Surrogate-model predictions

Compound  Symmetry  System  Functional  Remark  Result
HfO2  Pca2_1  complex of a La atom occupying a Hf lattice site and a Hf monovacancy  estimated hybrid DFT (HSE06)  shallow levels aren't counted  transition level above valence band (-3/-5) 2.27 eV
α-quartz SiO2  P3_221  vacancy-mediated P diffusion on the O sublattice, q=+1  ML-hybrid DFT (HSE06)  -  migration barrier 4.07 eV
4H-SiC  P6_3mc  vacancy-mediated Re diffusion on the Si sublattice, q=+1  surrogate DFT (r2SCAN)  -  migration barrier 5.39 eV
ZrHfO4  Pc  complex of a Ca atom occupying a Hf lattice site and a Zr monovacancy, alloy with ordered site occupancy  ML-predicted hybrid DFT (HSE06)  -  binding energy (positive if they attract) (Ca_Hf(-2) + v_Zr(-4) → Ca_Hf–v_Zr(-6)) -0.86 eV
rutile GeO2  P42/mnm  Sc on Ge's site next to a vacancy of Ge  ML-predicted hybrid DFT (HSE06)  shallow levels aren't counted  transition level below conduction band (-3/-4) 1.5 eV
bixbyite In2O3  Ia-3  vacancy-mediated Na diffusion on the In sublattice, q=-5  ML-predicted DFT (r2SCAN)  -  migration barrier 1.92 eV
beta-Si3N4  P63/m  vacancy of N next to interstitial O  ML-predicted hybrid DFT (HSE06)  -  binding energy (positive if they attract) (v_N(+1) + O_i(+1) → v_N–O_i(+2)) 3.03 eV
anatase TiO2  I41/amd  La on Ti's site next to interstitial Cl  surrogate hybrid DFT (HSE06)  -  binding energy (positive if they attract) (La_Ti(-1) + Cl_i(+1) → La_Ti–Cl_i(0)) 0.43 eV
diamond cubic Si  Fd-3m  complex of a substitutional Ru dopant and an interstitial Fe atom  surrogate hybrid DFT (HSE06)  -  binding energy (positive if they attract) (Ru_Si(0) + Fe_i(0) → Ru_Si–Fe_i(0)) 0.83 eV
wurtzite AlN  P6_3mc  complex of an Y atom occupying an Al lattice site and a Zn atom occupying an Al lattice site  estimated hybrid DFT (HSE06)  -  binding energy (positive if they attract) (Y_Al(0) + Zn_Al(0) → Y_Al–Zn_Al(0)) 0.16 eV
monoclinic ZrO2  P21/c  Sb on Zr's site next to Ta on Zr's site  ML-predicted hybrid DFT (HSE06)  -  binding energy (positive if they attract) (between neutral defects) 1.58 eV
BN  F-43m  complex of a C atom occupying a N lattice site and a Li atom occupying a B lattice site  surrogate hybrid DFT (HSE06)  shallow levels aren't counted  transition level above valence band (+3/+2) 0.34 eV